None of the values below was calculated or measured; each is a machine-learned estimate of what the named method would yield. Some random noise has been added.

Estimated trapping energy (energy released when the neutral cluster binds one more neutral interstitial) for Co at an interstitial site held at a complex of one vacancy and three Be on adjoining lattice sites in Si (Fd-3m) (surrogate HSE06): 2.12 eV.
Question: For a single S interstitial attached to a vacancy decorated with one Te on adjacent substitutional sites in germanium (remark: all defects neutral), what is the stepwise interstitial binding energy in surrogate HSE06? Answer: 3.04 eV.
At the surrogate HSE06 level, the pairing energy (isolated neutral defects minus neutral pair, positive if bound) for Nb at an interstitial site and one Li atom in an interstitial position in adjacent positions in the SiGe (F-43m) lattice is 0.8 eV.
Within the surrogate HSE06 approximation, the pair binding energy for Si containing interstitial Cr and substitutional P as nearest neighbours (remark: all defects neutral) takes the value about 0.92 eV.
The short answer is that the surrogate HSE06 neutral binding energy (referenced to the two isolated neutral defects, positive if pairing is favoured) for Mn on a host lattice site next to substitutional Zn on the Si site in silicon is 0.2 eV.
